Estimates from a network trained on simulations for known or invented materials

We ran ML-r²SCAN on Ti2Ga3 on top of β-Ga2O3(001) and found that its interfacial energy per unit area (γ_int) is 0.12 J m-2. When ErGa3 on top of Ge(111) is calculated with ML-r²SCAN, the interfacial energy per unit area (γ_int) is 0.39 J m-2. When HfW2 on top of BP(001) is calculated with ML-r²SCAN, the interfacial energy per unit area (γ_int) is 1.17 J m-2. We ran ML-r²SCAN on ZrRu on top of GaN(0001) and found that its interfacial energy per unit area (γ_int) is 1.51 J m-2. We ran ML-r²SCAN on Ti2Cu3 on top of BeTe(110) and found that its interfacial energy per unit area (γ_int) is 0.36 J m-2. When TiC on top of GaAs(001) is calculated with ML-r²SCAN, the interfacial energy per unit area (γ_int) is 0.69 J m-2. When YRh5 on top of GaSb(001) is calculated with ML-r²SCAN, the interfacial energy per unit area (γ_int) is -0.93 J m-2. When YTe on top of Ge(111) is calculated with ML-r²SCAN, the interfacial energy per unit area (γ_int) is 0.01 J m-2. When V3Pd on top of CdZnTe2(001) is calculated with ML-r²SCAN, the interfacial energy per unit area (γ_int) is 0.96 J m-2. We ran ML-r²SCAN on HfRh on top of CdZnTe2(110) and found that its interfacial energy per unit area (γ_int) is 0.45 J m-2. When AuZn on InAlAs2(110) is calculated with ML-r²SCAN, the interfacial energy per unit area (γ_int) is 0.59 J m-2. When Zr on top of Ge(001) is calculated with ML-r²SCAN, the interfacial energy per unit area (γ_int) is -1.97 J m-2.